Within ML-r2SCAN+rVV10 with HSE06 band edges, trigonal La2O3(01-11) on anti-Ruddlesden-Popper Ca4P2O(001) is found to have a valence offset (film less substrate) of -2.73 eV.
Within ML-r2SCAN, Cd-doped Ta at 600 K is found to have a free energy of segregation to grain boundaries of -0.42 eV.